Approximate values from a learned model for materials that may not exist

We ran ML-r2SCAN on PtSi23O48 (space group Cmmm) and found that its average lattice thermal conductivity κL at room temperature without isotope scattering (Boltzmann transport equation, r2SCAN) is 38 W m-1 K-1. We ran ML-r2SCAN+rVV10 on Sr3Ca2Ag2Sb4 (space group Cmcm) and found that its average lattice thermal conductivity κL at room temperature without isotope scattering (Boltzmann transport equation, r2SCAN) is 1.30 W m-1 K-1. When Y3Al2O6F3 (space group Cc, no. 9) (for T = 300 K) is calculated with ML-r2SCAN, the isotope-pure lattice thermal conductivity (LTC) is 2.36 W m-1 K-1. When YScO2(O2) (space group Imma, no. 74) (for T = 300 K) is calculated with ML-r2SCAN+U, the isotope-pure lattice thermal conductivity (LTC) is 10.3 W m-1 K-1. When CrTi3(AsO4)6 (space group R3, no. 146) is calculated with ML-r2SCAN, the average lattice thermal conductivity κL at room temperature without isotope scattering (Boltzmann transport equation, r2SCAN) is 1.33 W m-1 K-1. When GdAlO3 (space group P63cm) is calculated with ML-r2SCAN, the average lattice thermal conductivity κL at room temperature without isotope scattering (Boltzmann transport equation, r2SCAN) is 10.1 W m-1 K-1. When FeGeTeS (space group Pca2_1, no. 29) (for T = 300 K) is calculated with ML-r2SCAN, the isotope-pure lattice thermal conductivity (LTC) is 2.51 W m-1 K-1. We ran ML-r2SCAN+rVV10 on RbSm2CuS4 (space group Cmcm, no. 63) and found that its average lattice thermal conductivity κL at room temperature without isotope scattering (Boltzmann transport equation, r2SCAN) is 2.88 W m-1 K-1. We ran ML-r2SCAN+rVV10 on IrAsS (space group P213) and found that its average lattice thermal conductivity κL at room temperature without isotope scattering (Boltzmann transport equation, r2SCAN) is 41 W m-1 K-1. We ran ML-r2SCAN+rVV10 on Ba2CaLa6O12 (space group C2/m) (at 300 K) and found that its isotope-pure lattice thermal conductivity (LTC) is 2.18 W m-1 K-1. When NaBe7B4C4N5 (space group I-4m2) (at 300 K) is calculated with ML-r2SCAN, the isotope-pure lattice thermal conductivity (LTC) is 51 W m-1 K-1. When Li2SrSnTe4 (space group P1, no. 1) is calculated with ML-r2SCAN, the average lattice thermal conductivity κL at room temperature without isotope scattering (Boltzmann transport equation, r2SCAN) is 0.80 W m-1 K-1. When Zn20O19 (space group P6_3/mmc, no. 194) is calculated with ML-r2SCAN, the average lattice thermal conductivity κL at room temperature without isotope scattering (Boltzmann transport equation, r2SCAN) is 11.4 W m-1 K-1. We ran ML-r2SCAN on AgLaCr2O8 (space group I-4m2, no. 119) (for T = 300 K) and found that its isotope-pure lattice thermal conductivity (LTC) is 1.67 W m-1 K-1. We ran ML-r2SCAN on Pr2O2(CN2) (space group P-3m1) (at 300 K) and found that its isotope-pure lattice thermal conductivity (LTC) is 8.7 W m-1 K-1. When Pt2TiO6 (space group Pnn2) (at 300 K) is calculated with ML-r2SCAN, the isotope-pure lattice thermal conductivity (LTC) is 20.0 W m-1 K-1. We ran ML-r2SCAN on Ce3CuSnS7 (space group P6_3, no. 173) (for T = 300 K) and found that its isotope-pure lattice thermal conductivity (LTC) is 1.45 W m-1 K-1. We ran ML-r2SCAN on Al16InP3C9N2 (space group Cm) and found that its average lattice thermal conductivity κL at room temperature without isotope scattering (Boltzmann transport equation, r2SCAN) is 25.2 W m-1 K-1. When Rb3ThAl7O2F24 (space group P-4n2, no. 118) (for T = 300 K) is calculated with ML-r2SCAN, the isotope-pure lattice thermal conductivity (LTC) is 1.75 W m-1 K-1. When CuLaIr4Se8 (space group Ccc2) (at 300 K) is calculated with ML-r2SCAN, the isotope-pure lattice thermal conductivity (LTC) is 3.15 W m-1 K-1. When K3Na3Ge4Sb4Au2 (space group P-1, no. 2) (for T = 300 K) is calculated with ML-r2SCAN, the isotope-pure lattice thermal conductivity (LTC) is 0.40 W m-1 K-1. We ran ML-r2SCAN+rVV10 on ordered Mg0.5Cd0.5Te (space group P-42_1m, no. 113) (temperature: 300) and found that its average lattice thermal conductivity κL at room temperature without isotope scattering (Boltzmann transport equation, r2SCAN) is 3.7 W m-1 K-1. When CaMnZnP2 (space group P21/m) is calculated with ML-r2SCAN, the average lattice thermal conductivity κL at room temperature without isotope scattering (Boltzmann transport equation, r2SCAN) is 4.3 W m-1 K-1. We ran ML-r2SCAN on Li5In3Ga2Po6Se4 (space group Pna2_1, no. 33) (for T = 300 K) and found that its isotope-pure lattice thermal conductivity (LTC) is 1.71 W m-1 K-1.